Estimated by a model fitted to DFT

Task: estimate the ML-estimated r²SCAN+rVV10 result for the hexagonal Zr3Al3C5 (0001)/hexagonal ZnO (0001)B interface (remark: this method failed a lab check: work of separation).
Answer: W_sep 4.3 J m⁻²

Task: estimate the ML-estimated r²SCAN+rVV10 result for the trigonal Ag2F (01-11)/cubic CdS (110) interface (remark: this method failed a lab check: work of separation).
Answer: W_sep 0.9 J m⁻²

Q: What does ML-estimated r²SCAN+rVV10 give for the cubic Mo3Ge (100)/tetragonal ZrO2 (001) interface (remark: this method failed a lab check: work of separation)?
A: The W_sep is 1.9 J m⁻².

Q: What does ML-estimated r²SCAN+rVV10 give for the trigonal La2O2Se (01-11)/cubic ZnSe (110) interface?
A: The W_sep is 0.5 J m⁻².

Task: estimate the ML-estimated r²SCAN+rVV10 result for the cubic KZnF3 (100)/rhombohedral CuAlO2 (01-12) interface.
Answer: W_sep 1.6 J m⁻²

Q: What does ML-estimated r²SCAN+rVV10 give for P63/mmc AuSn(10-11) on F-43m Li2AgSb(100) (remark: this method failed a lab check: work of separation)?
A: The W_sep is 1.3 J m⁻².

Task: estimate the ML-estimated r²SCAN+rVV10 result for the orthorhombic MgB4 (101)/cubic GaN (100) interface.
Answer: W_sep 4.1 J m⁻²

Task: estimate the ML-estimated r²SCAN+rVV10 result for the orthorhombic RuGa2 (001)/trigonal Ge2Sb2Te5 (0001) interface.
Answer: W_sep 1.1 J m⁻²

Q: What does ML-estimated r²SCAN+rVV10 give for the cubic HoTe (100)/orthorhombic YSi (001) interface?
A: The W_sep is 1.1 J m⁻².

Q: What does ML-estimated r²SCAN+rVV10 give for the cubic CsCl (110)/tetragonal LaCuOSe (102) interface?
A: The W_sep is 0.6 J m⁻².

Q: What does ML-estimated r²SCAN+rVV10 give for the cubic PrN (100)/corundum-type Mg4Nb2O9 (0001) interface?
A: The W_sep is 1.2 J m⁻².

Q: What does ML-estimated r²SCAN+rVV10 give for Ni (111)/AlF3 (01−12) (remark: this method failed a lab check: a work of adhesion's change between two substrates)?
A: The W_sep is 0.4 J m⁻².

Task: estimate the ML-estimated r²SCAN+rVV10 result for the cubic Mo3Ga (100)/orthorhombic MgGeN2 (100) interface (remark: this method failed a lab check: work of separation).
Answer: W_sep 2.8 J m⁻²

Task: estimate the ML-estimated r²SCAN+rVV10 result for the antifluorite Rh2P (100)/orthorhombic In4Se3 (010) interface (remark: this method failed a lab check: work of separation).
Answer: W_sep 1.4 J m⁻²

Task: estimate the ML-estimated r²SCAN+rVV10 result for the cubic FeCo (110)/orthorhombic CoGe2 (201) interface.
Answer: W_sep 3.7 J m⁻²

Task: estimate the ML-estimated r²SCAN+rVV10 result for the monoclinic Nb2Se3 (10-1)/trigonal CdAs2O6 (10-10) interface (remark: this method failed a lab check: work of separation).
Answer: W_sep 0.7 J m⁻²

Q: What does ML-estimated r²SCAN+rVV10 give for the monoclinic Ni3Sn4 (100)/hexagonal LiO (0001) interface (remark: this method failed a lab check: work of separation)?
A: The W_sep is 2.7 J m⁻².

Q: What does ML-estimated r²SCAN+rVV10 give for the hexagonal Hf (10-11)/cubic PbSe (110) interface (remark: this method failed a lab check: work of separation)?
A: The W_sep is 2.2 J m⁻².

Task: estimate the ML-estimated r²SCAN+rVV10 result for P4/mmm BaNb7O9(001) on P6/mmm BaAg5(0001).
Answer: W_sep 1.2 J m⁻²

Q: What does ML-estimated r²SCAN+rVV10 give for the L12 Ni3Si (110)/antiperovskite Ti3AlN (110) interface?
A: The W_sep is 5.6 J m⁻².

Task: estimate the ML-estimated r²SCAN+rVV10 result for P-3m1 NiTe2(0001) on I41/amd Mo2N(101).
Answer: W_sep 2.5 J m⁻²

Q: What does ML-estimated r²SCAN+rVV10 give for the B20 PdGa (100)/cubic V3Ge (110) interface?
A: The W_sep is 3.7 J m⁻².

Q: What does ML-estimated r²SCAN+rVV10 give for the trigonal SrSb2O6 (11-20)/orthorhombic NdGaO3 (110) interface?
A: The W_sep is 2 J m⁻².

Task: estimate the ML-estimated r²SCAN+rVV10 result for I41md NbAs(103) on P21/m NbSe3(10-1).
Answer: W_sep 0.6 J m⁻²

Q: What does ML-estimated r²SCAN+rVV10 give for Cmcm BaZnOS(010) on P-3m1 BaMg2Bi2(10-11)?
A: The W_sep is 0.4 J m⁻².

Q: What does ML-estimated r²SCAN+rVV10 give for Pnma GeSe(001) on Fm-3m BaO(100)?
A: The W_sep is 0.4 J m⁻².

Q: What does ML-estimated r²SCAN+rVV10 give for the fcc Pt (100)/antifluorite Li2O (111) interface (remark: this method failed a lab check: work of separation)?
A: The W_sep is 1.1 J m⁻².

Task: estimate the ML-estimated r²SCAN+rVV10 result for the B2 PrMg (110)/tetragonal ZnF2 (110) interface (remark: this method failed a lab check: work of separation).
Answer: W_sep 2.6 J m⁻²

Task: estimate the ML-estimated r²SCAN+rVV10 result for P63/mmc Sr(10-11) on Pm-3n Mo3Ga(110).
Answer: W_sep 2.4 J m⁻²

Task: estimate the ML-estimated r²SCAN+rVV10 result for the hexagonal Ti2AlC (0001)/cubic Ar (100) interface (remark: this method failed a lab check: work of separation).
Answer: W_sep 0.2 J m⁻²

Task: estimate the ML-estimated r²SCAN+rVV10 result for the orthorhombic MoP2 (111)/hexagonal Nb3Se4 (10-10) interface.
Answer: W_sep 1.5 J m⁻²

Task: estimate the ML-estimated r²SCAN+rVV10 result for the tetragonal Ti4O5 (101)/bcc Li (110) interface.
Answer: W_sep 2 J m⁻²